formula  space group  method  result
orthorhombic Ga₂Sc₃Si₃ (061) surface  Cmcm  ML-r2SCAN  E_vac − E_F 4.13 eV
4H SiC(11-20) covered by LiO(0001)  -  ML-r2SCAN+rVV10 with HSE06 band edges  hole barrier from LiO into SiC 0.14 eV